To the reader: each result here is what a machine-learned model estimates the named functional would give, not a calculation or measurement. Some random noise has been added.

At the surrogate DFT (r2SCAN) level, the minimum segregation energy (interface minus semiconductor interior, at the most favourable site) for the Cl interstitial located at the Si(110)/SrGe boundary (remark: an idealized interface) is about -4.55 eV.
Density functional theory with surrogate hybrid DFT (HSE06) puts the attachment energy (one extra neutral interstitial joining a neutral cluster, positive if bound) for one Mn atom in an interstitial position attached to a vacancy decorated with four P on adjacent substitutional sites in Si-I at 2.3 eV.
Evaluating the film-substrate work of separation (including relaxation, with the impurity remaining on the surface where it is more stable) for LaAlO3(10-14) (rhombohedral perovskite type) covered first with Cl impurities at 1.1e15 cm⁻² and then with CuPd(110) (remark: not checked against measurements) with surrogate DFT (r2SCAN) gives 0.3 J/m2.
For one Ru atom in an interstitial position added to a cluster of two Sn substituted next to a vacancy in diamond cubic Si (Fd-3m, cubic) (remark: all defects neutral), the interstitial-to-cluster binding energy expected from surrogate hybrid DFT (HSE06) is 2.17 eV.
Evaluating the defect-defect binding energy for a defect pair in MoSe2 monolayer with Pt on the Mo sublattice next to the Mo monovacancy (remark: all defects neutral) with surrogate hybrid DFT (HSE06) gives 1.3 eV.
We report the surrogate hybrid DFT (HSE06) interstitial binding energy (relative to the existing neutral cluster and a distant neutral interstitial, positive if bound) for diamond cubic Si (Fd-3m) containing the Fe interstitial attached to the vacancy-centred Zn3V cluster as about 1.9 eV.
The value we adopt for the surrogate DFT (r2SCAN) relaxed separation work of Ga(010) on MgF2(100) (rutile type) with 1.4e15 atoms/cm² of H where the two meet (remark: not checked against measurements) is 0.03 J/m2.
In surrogate r2SCAN+rVV10, the relaxed work of separation associated with a layer of TiAl(101) on a substrate of ZrO2(210) (polar orthorhombic hafnia structure) with 1.0e15 atoms/cm² of H sandwiched between them (remark: this method failed a lab check: a work of adhesion's change between two substrates) is 1.3 J/m2.
